Q: What does ML-r2SCAN+U shifted to the HSE06 gap give for Ba2FeSi2O7Cl (P4bm)?
A: The optical absorption coefficient for vertical transitions at a wavelength of 589 nm is 0.0 per μm.

Task: estimate the ML-r2SCAN+rVV10 result for non-crystalline P–C (35 at.% P and 65 at.% C, density 3.042 g/cm³) (remark: a learned potential made the glass).
Answer: mean nearest-neighbour bond distance 1.755 Å

Task: estimate the ML-r2SCAN with HSE06 band edges result for a H interstitial in Ag3PS4 (silver tetrathiophosphate) (Pmn21) (in the growth that favours it most) (remark: further charges may be stable).
Answer: formation energy in the -1 charge state with the Fermi level at the valence band maximum 3.06 eV

Q: What does ML-r2SCAN give for HfFe3BIr3W2 (C2)?
A: The L* value is 78.9.

Task: estimate the ML-r2SCAN result for Pd3MnNb2 (Pmm2).
Answer: longitudinal speed of sound 5.25 km s⁻¹

Task: estimate the ML-r2SCAN+rVV10 with HSE06 band edges result for a Zn vacancy in Zn4S3Se (P-43m) (in the growth that favours it most) (remark: further charges may be stable).
Answer: formation energy in the -1 charge state with the Fermi level at the valence band maximum 3.07 eV

Task: estimate the ML-r2SCAN+rVV10 shifted to the HSE06 gap result for C12H16K2SrN12O16 (C2/m).
Answer: optical birefringence at 589 nm 0.30

Task: estimate the ML-r2SCAN result for Ga5AgMg4 (P4/mmm).
Answer: electronic DOS g(EF) 0.319 per eV per atom

Task: estimate the ML-r2SCAN result for Sn2Co3Fe (P4/mmm).
Answer: L* value 77.0

Q: What does ML-r2SCAN give for Pt4In8La11Sr5 (C2/m)?
A: The predicted band gap including spin-orbit coupling is 0.00 eV.

Q: What does ML-r2SCAN give for Al2Sr2SiF14 (Pm)?
A: The electron effective mass along [001] is 0.58 m0.

Task: estimate the ML-r2SCAN+U and HSE06 result for FeIn3O6 (Cmc21).
Answer: highest transverse thin-film piezoelectric coefficient e31,f 0.75 C m⁻²

Q: What does ML-r2SCAN give for Ga6Fe6Y (Immm)?
A: The lowest free-carrier plasma energy is 2.60 eV.

Task: estimate the ML-r2SCAN+rVV10 shifted to the HSE06 gap result for Ga2I2Cl (P-1).
Answer: optical constant n at 589 nm 2.47

Q: What does ML-r2SCAN+rVV10 give for UCa3S6 (R-3c)?
A: The electron effective mass for density of states calculations is 24.3 m0.

Task: estimate the ML-r2SCAN result for Y3Mg4ScAg2Rh2 (P-1).
Answer: ν 0.349

Task: estimate the ML-r2SCAN+rVV10 result for a neutral Sc vacancy in Bi3Sn2Sc (Pm).
Answer: vacancy-induced change in total magnetic moment -0.003 μB

Task: estimate the ML-r2SCAN result for Ni4B3 (Pnma).
Answer: zero-point vibrational energy 65.9 meV atom⁻¹

Task: estimate the ML-r2SCAN result for PdNbTiSc (P4mm).
Answer: density of states at the Fermi energy including spin-orbit interaction 0.93 per eV per atom

Q: What does ML-r2SCAN give for WO5Se (P-1) (at 300 K)?
A: The lattice thermal conductivity along [001] is 3.51 W/(m K).

Task: estimate the ML-r2SCAN result for CuRhNiTi (Fmmm).
Answer: lowest volume plasmon energy Ep 11.7 eV

Task: estimate the ML-r2SCAN+SOC result for K3TeSe2 (P-62m).
Answer: valence-band spin splitting 0.00 meV

Q: What does ML-r2SCAN+rVV10 give for La(111) on B-ended ScB2(11−21) (aluminium diboride structure) (remark: this method failed a lab check)?
A: The adhesion work (no more than twice the surface energy of the metal) is 1.69 J m-2.

Q: What does ML-r2SCAN give for Rh2PtSn3Zn2Sr2 (P4/mmm)?
A: The rms Fermi velocity ⟨v_F²⟩^(1/2) is 5.22 ×10⁵ m/s.